Estimated by a model fitted to DFT

ML-HSE run on 4H-SiC in P6₃mc, No. 186, selenium–aluminum defect pair (SeSi–AlC) (remark: shallow levels aren't counted) finished: transition level below conduction band (0/-1) = 0.41 eV
ML-estimated HSE run on hexagonal GeO₂, hafnium–carbon defect pair (HfGe–CGe) finished: binding energy (positive if they attract) (between neutral defects) = 0.51 eV
ML-HSE run on h-BN in P6₃/mmc, No. 194, silicon–scandium defect pair (SiB–ScB) finished: binding energy (positive if they attract) (Sc_B(0) + Si_B(0) → Sc_B–Si_B(0)) = 0.6 eV
surrogate HSE run on InP, magnesium–arsenic defect pair (MgIn–AsIn) finished: binding energy (positive if they attract) (As_In(0) + Mg_In(-1) → As_In–Mg_In(-1)) = 0.12 eV
ML-predicted HSE run on α-quartz SiO₂, lithium–carbon defect pair (Liᵢ–C_Si) (remark: shallow levels aren't counted) finished: transition level above valence band (+2/+1) = 0.06 eV
estimated HSE run on monoclinic HfO₂ in P2₁/c, No. 14, lanthanum–barium defect pair (LaHf–BaHf) (remark: shallow levels aren't counted) finished: transition level above valence band (+1/0) = 0.48 eV
estimated HSE run on α-Al₂O₃ in R3̄c, No. 167, sodium–sulfur defect pair (Naᵢ–S_O) finished: binding energy (positive if they attract) (S_O(+4) + Na_i(+1) → S_O–Na_i(+5)) = -1.1 eV
ML-predicted HSE run on diamond cubic Si in Fd-3m, Pd on Si's site next to Pd on Si's site (remark: shallow levels aren't counted) finished: transition level above valence band (+2/+1) = 0.05 eV
ML-estimated HSE run on zinc-blende SiGe in F4̄3m, No. 216, nitrogen–carbon defect pair (Nᵢ–Cᵢ), an ordered alloy finished: binding energy (positive if they attract) (C_i(0) + N_i(-1) → C_i–N_i(-1)) = 2.04 eV
ML-predicted HSE run on anatase TiO2 in I41/amd, F on O's site next to Mn on Ti's site finished: binding energy (positive if they attract) (F_O(+1) + Mn_Ti(-1) → F_O–Mn_Ti(0)) = 0.15 eV
ML-estimated HSE run on tetragonal ZrSiO₄ in I4₁/amd, No. 141, sodium–carbon defect pair (NaSi–CZr) finished: binding energy (positive if they attract) (C_Zr(+1) + Na_Si(+1) → C_Zr–Na_Si(+2)) = 2.04 eV
estimated r²SCAN run on ZrO2 in P42/nmc, N migration by the interstitial mechanism, tetragonal, charge +1 finished: migration barrier = 1.34 eV